# Learned estimates of DFT results for materials that may not exist (not simulated directly)

When Mo1 P2 Ru1 Zn1 (I$\bar{4}$m2) is calculated with ML-r2SCAN meta-GGA, the bare conduction-electron plasma energy E$_p$ is 3.24 eV.

When Hf2Co3Ir (R-3m) is calculated with ML-r2SCAN meta-GGA, the bare conduction-electron plasma energy E$_p$ is 3.16 eV.

We ran ML-r2SCAN meta-GGA on Al2 Pd1 Sn1 (P2$_1$/m) and found that its bare conduction-electron plasma energy E$_p$ is 6.37 eV.

When Bi4 Cu2 Hf13 Os1 P1 (Imm2) is calculated with ML-r2SCAN meta-GGA, the bare conduction-electron plasma energy E$_p$ is 2.44 eV.

When B1 Ir3 Zr2 (R$\bar{3}$m) is calculated with ML-r2SCAN meta-GGA, the bare conduction-electron plasma energy E$_p$ is 4.25 eV.

We ran ML-r2SCAN meta-GGA on Ag14 Au5 Ba7 Mg8 Zr4 (P4bm) and found that its bare conduction-electron plasma energy E$_p$ is 2.74 eV.

When Ba5 Ga4 In1 (P4/mmm) is calculated with ML-r2SCAN meta-GGA, the bare conduction-electron plasma energy E$_p$ is 4.26 eV.

We ran ML-r2SCAN meta-GGA on Ti5TaTe2 (P-4m2) and found that its bare conduction-electron plasma energy E$_p$ is 2.67 eV.

When Cu1 Fe3 Y3 (Cmcm) is calculated with ML-r2SCAN meta-GGA, the bare conduction-electron plasma energy E$_p$ is 2.12 eV.

We ran ML-r2SCAN meta-GGA on Bi1 Hf2 Ni2 (P4/mbm) and found that its bare conduction-electron plasma energy E$_p$ is 3.46 eV.

We ran ML-r2SCAN meta-GGA on CuPd (Cmmm) and found that its bare conduction-electron plasma energy E$_p$ is 6.41 eV.

We ran ML-r2SCAN meta-GGA on Cr12 P1 Sc4 (Im$\bar{3}$m) and found that its bare conduction-electron plasma energy E$_p$ is 1.68 eV.

We ran ML-r2SCAN meta-GGA on Co3 Cu1 Mg2 (P$\bar{3}$m1) and found that its bare conduction-electron plasma energy E$_p$ is 5.16 eV.

When La1 Pt3 Sr1 (Cmcm) is calculated with ML-r2SCAN meta-GGA, the bare conduction-electron plasma energy E$_p$ is 3.03 eV.

We ran ML-r2SCAN meta-GGA on Hf1 Ta2 W4 (I4/mmm) and found that its bare conduction-electron plasma energy E$_p$ is 6.07 eV.

When La1 Mg1 Pd2 Rh2 (P$\bar{3}$m1) is calculated with ML-r2SCAN meta-GGA, the bare conduction-electron plasma energy E$_p$ is 3.56 eV.